Machine-learning estimates, not calculations

Q: What does estimated r2SCAN+rVV10 give for I4/m Ti5Te4(100) on F-43m ScPdSb(110) (remark: this method failed a lab check: work of separation)?
A: The interface separation energy is 1.12 J m⁻².

Task: estimate the estimated r2SCAN+rVV10 result for cubic LiZn (100) on a Cu3Au-type HfIr3 (100) substrate.
Answer: interface separation energy 3.87 J m⁻²

Task: estimate the estimated r2SCAN+rVV10 result for tetragonal Sn (110) on a half-Heusler YNiSb (110) substrate (remark: this method failed a lab check: work of separation).
Answer: interface separation energy 1.59 J m⁻²

Task: estimate the estimated r2SCAN+rVV10 result for Fd-3m LiZn(100) on Pm-3n Mo3Ge(100).
Answer: interface separation energy 2.82 J m⁻²

Q: What does estimated r2SCAN+rVV10 give for trigonal BaMg2As2 (0001) on a cubic LiBr (110) substrate?
A: The interface separation energy is 0.42 J m⁻².

Task: estimate the estimated r2SCAN+rVV10 result for hexagonal LaBr3 (10-10) on a trigonal ThCu2P2 (0001) substrate.
Answer: interface separation energy 0.32 J m⁻²

Q: What does estimated r2SCAN+rVV10 give for cubic LaRh2 (111) on a cubic LaNi2 (111) substrate?
A: The interface separation energy is 3.18 J m⁻².

Task: estimate the estimated r2SCAN+rVV10 result for Fd-3m LaMg2(111) on Pm-3m Ti3InN(111).
Answer: interface separation energy 2.49 J m⁻²

Task: estimate the estimated r2SCAN+rVV10 result for R-3m Y2C(10-14) on R-3m Sb2Te2Se(0001) (remark: this method failed a lab check: work of separation).
Answer: interface separation energy 1.89 J m⁻²

Q: What does estimated r2SCAN+rVV10 give for Im-3m W(110) on C2/m CuAl(11-2)?
A: The interface separation energy is 4.25 J m⁻².

Q: What does estimated r2SCAN+rVV10 give for cubic GaP (110) on a tetragonal Bi2O2Se (112) substrate?
A: The interface separation energy is 0.74 J m⁻².

Task: estimate the estimated r2SCAN+rVV10 result for cubic SrMg (111) on a cubic FeRh (100) substrate.
Answer: interface separation energy 2.98 J m⁻²